# A fitted model's guesses for possibly hypothetical materials

Calculations on CrNbO₇Y (space group No. 81) with ML-r²SCAN yield a r2SCAN electronic dielectric constant of 4.43.
Calculations on SiAs2O7 (space group P21) with ML-HSE06 yield an optical permittivity ε_opt of 2.88.
With ML-r²SCAN, we obtain for LaO₄V (space group No. 63) an optical permittivity ε_opt of 3.69.
With ML-HSE06, we obtain for S₄Se₂Zr₃ (space group No. 18) an optical permittivity ε_opt of 8.8.
With ML-HSE06, we obtain for AgK₃O₈SW (space group No. 88) an optical permittivity ε_opt of 2.73.
Calculations on MnO₆TeZn (space group No. 163) with ML-HSE06 yield an optical permittivity ε_opt of 4.78.
With ML-r²SCAN, we obtain for O₄RbSbTi (space group No. 11) an optical permittivity ε_opt of 3.45.
With ML-r²SCAN and r²SCAN+rVV10, we obtain for Mo₇S₁₂Se₄W (space group No. 147) an optical permittivity ε_opt of 11.8.
With ML-r²SCAN and r²SCAN+rVV10, we obtain for Cs₄S₅W (space group No. 144) an optical permittivity ε_opt of 3.78.
With ML-HSE06, we obtain for 6H-Ba₄O₉Ta₂ (space group No. 176) an optical permittivity ε_opt of 3.46.
With ML-HSE06, we obtain for Nb₂O₅ (space group No. 15) an optical permittivity ε_opt of 5.17.
Calculations on Bi₂CaCs₂O₁₀Sb₂ (space group No. 4) with ML-r²SCAN yield a r2SCAN electronic dielectric constant of 3.59.
With ML-PBE0, we obtain for Cs₂Er₂O₁₂SeV₂ (space group No. 19) an optical permittivity ε_opt of 2.84.
Calculations on O₅VZn₄ (space group No. 154) with ML-HSE06, on the structure from r²SCAN+U yield an optical permittivity ε_opt of 4.56.
With ML-r²SCAN, we obtain for MgO₃Ta (space group No. 167) a r2SCAN electronic dielectric constant of 6.85.
Calculations on H₁₆N₄Si₂Sr (space group No. 1) with ML-r²SCAN and r²SCAN+rVV10 yield an optical permittivity ε_opt of 2.60.